Output of a DFT surrogate for known or invented materials (not simulated directly)

| formula | symmetry | case | method | remark | result |
|---|---|---|---|---|---|
| BaAl2O(BO3)2 | R32, no. 155 | fluorine at the oxygen position (FO) | ML-DD-RSH-CAM | further charges may be stable | transition level above valence band (+1/0) 7.4 eV |
| Si1−xGex (x = 0.6875)/Si1−xGex (x = 0.375), pseudomorphic on Si0.5Ge0.5(110) | - | - | ML-HSE06 + spin-orbit coupling | this method failed a lab check | electron barrier from the first layer into the second -0.1 eV |
| a-Ca0.82Si0.18O1.18 | - | - | ML-r2SCAN with HSE06's shift | a learned potential made the glass; this method failed a lab check | predicted Tauc gap 5.0 eV |
| Y2Te4SO14 | P-1 | - | ML-DFT-HSE06 | - | electronic permittivity 3.5 |
| LaOBr (001) (matlockite type) with a Pt3Sn (111) overlayer | - | - | ML-r2SCAN+rVV10 with HSE06 band edges | - | electron barrier 2.1 eV |
| Nb3Te4S2 | C2/m, no. 12 | - | ML-r2SCAN+rVV10 | - | predicted band gap 0.0 eV |
| a-La0.83Hf0.17OxNy (N/(N+O) = 0.28) | - | - | ML-r2SCAN with HSE06's shift | a learned potential made the glass; this method failed a lab check | predicted Tauc gap 3.1 eV |
| Rb2KInH6 (rubidium potassium indium hydride) | Fm-3m, no. 225 | - | ML-DFT-HSE06 | - | predicted band gap 2.9 eV |
| NiZn2(PO4)2 | P-1 | - | ML-DFT-r2SCAN | - | mean electron effective mass 12 m_e |
| film of cubic BN (110) on cubic CdTe (110) | - | - | ML-r2SCAN+rVV10 | this method failed a lab check | work of separation 0.2 J/m² |
| P63mc GaN(11-20) on R-3m MgAl2Se4(0001) | - | - | ML-r2SCAN+rVV10 | this method failed a lab check | work of separation 0.3 J/m² |
| Pm-3m ErMg(100) on Fm-3m CaS(100) | - | - | ML-r2SCAN+rVV10 with HSE06 band edges | this method failed a lab check; 4f levels left out | electron barrier 0.2 eV |
| InxAl1−xSb (x = 0.0625)/GaAs1−xSbx (x = 0.75), pseudomorphic on GaSb(001) | - | - | ML-HSE06 + spin-orbit coupling | this method failed a lab check | electron barrier from the first layer into the second -0.7 eV |
| interface between PdPt and a-ZrO2, interfacial oxygen 7 nm⁻² | - | - | ML-DFT-r2SCAN | a learned potential made the glass | unrelaxed work of separation 2.0 J/m² |
| NdAlO3 | Pnma | - | ML-DD-RSH-CAM | 4f levels left out | predicted band gap 7.4 eV |
| Zn3V2O8 (zinc vanadium oxide) | Cmce, no. 64 | - | ML-r2SCAN+U | - | mean linear thermal expansion at 300 K 10 ppm/K |
| TlNaTcBr6 | Aem2 | - | ML-DFT-HSE06 | - | predicted band gap 2.3 eV |
| ZrOSe | P213, no. 198 | sodium in an interstitial position (Na_i) | an ML model of the study of a defect (r2SCAN, against HSE06's band edges) | further charges may be stable | defect's formation energy in mid-gap, under the growth that favours it 3.0 eV |
| monolayer PbI2 on 1T-TaSe2 | - | - | ML-r2SCAN+rVV10 | - | unrelaxed work of separation 0.2 J/m² |
| Ag (100)/ML h-BN | - | - | ML-r2SCAN+rVV10 | - | unrelaxed work of separation 0.4 J/m² |
| Ca2GeO4 | I4/mmm, no. 139 | iron at the calcium position (FeCa) | ML-r2SCAN with HSE06 band edges | further charges may be stable | transition level above valence band (0/-1) 4.3 eV |
| Sr8MgAl6N12 (strontium magnesium aluminum nitride) | Pm, no. 6 | - | ML-DFT-r2SCAN | - | electronic permittivity 5.0 |
| Y4CrMo7O30 (yttrium chromium molybdenum oxide) | Pbcn, no. 60 | - | ML-DFT-HSE06 | - | electronic permittivity 3.0 |
| K2Cr2CeO6 | C2/m | - | ML-DFT-HSE06 | - | predicted band gap 3.5 eV |
| Sb(0001) on AlPO4(10−12) (berlinite structure) | - | - | ML-r2SCAN+rVV10 with HSE06 band edges | - | electron barrier 2.6 eV |
| Mg2GaSbSe6 | R3, no. 146 | - | ML-DFT-r2SCAN | - | electronic permittivity by r2SCAN 10 |
| TiSe/BeTe (001) metal-semiconductor junction | - | - | ML-DFT-r2SCAN | - | interface energy 0.5 J/m² |
| GeSi2O6 | P42/mnm, no. 136 | (001) surface plane | ML-DFT-r2SCAN | - | ionization energy 7.3 eV |
| β-Al0.5In0.25Ga1.25O3/β-AlInxGa1−xO3 (x = 0.5), pseudomorphic on β-Ga2O3(−201) | - | - | an ML model of a dielectric-dependent hybrid + spin-orbit coupling | this method failed a lab check | electron barrier from the first layer into the second 0.0 eV |
| amorphous Ge53Sb8Si39 | - | - | ML-r2SCAN+rVV10 | a learned potential made the glass | density 4.6 g/cm³ |
| Sr2MoO5 (strontium molybdenum oxide) | C2, no. 5 | - | ML-DFT-HSE06 | - | predicted band gap 4.0 eV |
| interface between crystalline IrNb and a-SiO2 | - | - | ML-DFT-r2SCAN | a learned potential made the glass | unrelaxed work of separation 2.4 J/m² |